These calculated values have been blurred a little, so none is exact.

As for the (C_{B} + Si_{B}) complex in h-BN, the (0/1-) defect level above the top of the valence band with approximate PBE0 comes out at 5.35 eV.
In approximate r²SCAN, the metastable (0/1-) defect level above the top of the valence band associated with Ba on Hf's site next to Mg on Hf's site in monoclinic HfO2 (P21/c) (remark: the host may rearrange around Ba_Hf–Mg_Hf(0)) is about 0.5 eV.
Going by approximate r2SCAN+rVV10 with HSE06 band edges, the electron injection barrier for a Sc(0001) contact to BiOI monolayer (remark: this method failed a lab check: a barrier's change between two contacts, against spectra) should be about -0.96 eV.
If approximate r²SCAN is used for migration of the hafnium interstitial in θ-Al2O3 (C2/m, monoclinic, q = +2) (remark: r2SCAN's barrier changed by +0.30 eV from the smaller supercell to the larger, so it may not be converged in the cell's size), the resulting upper-bound estimate of the three-dimensional migration energy barrier is about 2.8 eV.
For Ga migration by the interstitial mechanism in BeO (P63mc, wurtzite, charge +1), the approximate HSE E_mig within the (0 0 1) plane is about 1.69 eV.
For reference, the approximate r2SCAN+rVV10 with HSE06 band edges conduction band step from Ca(OH)2 to AlOCl for the 2D heterostructure AlOCl/Ca(OH)2 is -0.7 eV.
For the impurity segregation energy from the bulk for Al substituting for Si in plane 4 (site 4, 4 Si neighbors) at the a-Ti0.50Si0.50/Si interface, sample 9, the approximate r2SCAN (Ansatz, unrelaxed, k points: 4) value is about -1.03 eV.
Entry for migration of the phosphorus interstitial in polar orthorhombic HfO2 (Pca21, orthorhombic, q = +5): approximate r²SCAN upper bound on the migration barrier in the (0 1 0) plane = about 1.79 eV.
The complex binding energy (neutral pair from neutral constituents, positive means attraction) that approximate HSE assigns to the (Be_{Ga} + Cd_{Ga}) complex in wurtzite GaN is about 0.13 eV.
Our approximate r²SCAN estimate of the segregation energy from bulk GaN for Al0.25Ga0.75N on (0001) GaN with Sb substitution for N at the interface (0.71×10¹⁴ per cm²) is 0.0 eV.
The valence band step from AlOCl to PtSe2 for the 2D heterostructure AlOCl/PtSe2 (remark: this method failed a lab check: barrier for holes), according to approximate r2SCAN+rVV10 with HSE06 band edges, is about 2.9 eV.
For a system consisting of AuGa2 on 3C-SiC(001) (remark: this method failed its lab check), the approximate r2SCAN with HSE06 band edges electron injection barrier is 0.90 eV.
